Rough figures, taken from calculations and perturbed at random.

For Mo alloyed with Tc (T = 400 K), the free energy of segregation to grain boundaries expected from approximate r2SCAN is about -0.5 eV.
Going by approximate r2SCAN, the lowest energy found relative to the nearest pair (charge +1, 4.3 Å apart) for Mg on In's site next to a vacancy of O in bixbyite In2O3 (Ia-3) should be about 0.42 eV.
Modelling Sn in hcp Co at 700 K with approximate r2SCAN, one finds that the free energy of segregation to grain boundaries is 0.0 eV.
Based on approximate r²SCAN+rVV10 with HSE06 band edges, the hole barrier from the lower sheet into the upper for a PbI₂/MoTe₂ van der Waals heterostructure (remark: this method failed a lab check: barrier for holes) is estimated at 1.6 eV.
Density functional theory with approximate HSE06 puts the migration barrier (within the (0 0 1) plane) for boron diffusing interstitially in hexagonal BeO (No. 186, wurtzite, charge state -1) at about 0.70 eV.
The segregation energy from the bulk for Se substituting for Si on the film side of the interface between Si and amorphous Ti₀.₅₀Si₀.₅₀ (sample 7, site 8, coordinated by 8 Ti and 1 Si), according to approximate r²SCAN (VASP, relaxed), is about -1.47 eV.
For the LaN(100)/BeO(101̄0) heterojunction, we find the approximate r²SCAN+rVV10 with HSE06 band edges conduction offset (film less substrate) to be -4.3 eV.
The approximate PBE0 result for the binding energy (positive if they attract) (N_O(0) + N_O(+2) → N_O–N_O(+2)) of a defect pair of nitrogen on the oxygen site and nitrogen on the oxygen site in cubic Y₂O₃ is 3.79 eV.
For the gallium impurity occupying silicon site 3 in plane 2, surrounded by 4 Si, at an amorphous Zr₀.₅₀Si₀.₅₀ contact on silicon (sample 1), the segregation energy from the bulk expected from approximate r²SCAN (Ansatz, on VASP's structure, k points: 4) is about -0.5 eV.
According to approximate dielectric-dependent hybrid + SOC, the electron barrier from the first layer into the second for the interface of AgNbO₃ with CaZrO₃ on CaZrO₃(001) (remark: this method failed a lab check: barrier for electrons) equals 2.68 eV.
Modelling a defect pair of an oxygen interstitial and arsenic on the silicon site in alpha-quartz SiO₂ (remark: the host may rearrange around As_Si–O_i(-3); As_Si–O_i(-3) may not be converged) with approximate HSE06, one finds that the transition level below conduction band (-1/-3) is 1.09 eV.
The value we adopt for the approximate r²SCAN (VASP, relaxed, k points: 3) shift of the electron barrier of Ga for Si in plane 2 (site 6, with 2 Ti and 4 Si as neighbours) at a contact of amorphous Ti0.50Si0.50 on Si, wide sample 3 is 0.0 eV.
If approximate r²SCAN+rVV10 with HSE06 band edges is used for a MgBr₂/PtTe₂ van der Waals heterostructure (remark: this method failed a lab check: barrier for holes), the resulting hole barrier from the lower sheet into the upper is about 3.6 eV.
With the approximate HSE06 functional, the segregation energy (from the interior of Si0.5Ge0.5) for Si₀.₅Ge₀.₅ on (110) Si with Tl substitution for either Ge or Si at the interface (1.19×10¹⁴/cm²) (remark: the alloy is an ordered stand-in) works out to about -0.01 eV.
Estimated hole barrier from the lower sheet into the upper for a MgPSe₃/SnS van der Waals heterostructure (remark: this method failed a lab check: barrier for holes) (approximate r²SCAN+rVV10 with HSE06 band edges): about 1.2 eV.
The predicted binding energy (positive if they attract) (between neutral defects) for a defect pair of germanium on the silicon site and aluminum on the silicon site in 4H-SiC, using approximate HSE06, is about -0.37 eV.
Entry for As on Ga's site next to Si on Ga's site in zinc-blende GaAs (F-43m): approximate r2SCAN lowest energy found relative to the nearest pair (charge +3, 5.67 Å apart) = -0.37 eV.
The approximate HSE06 result for the binding energy (positive if they attract) (between neutral defects) of a defect pair of tin at a substitutional site and aluminum at a substitutional site in diamond cubic Si (remark: Al_Si–Sn_Si(0) may not be converged) is about 0.40 eV.
